Al<sub>3</sub>RhO<sub>6</sub> (space group No. 5) by ML-r2SCAN → net spin moment 0.000 Bohr magnetons per atom
SrPdTe (space group No. 194) by ML-r2SCAN → net spin moment 0.000 Bohr magnetons per atom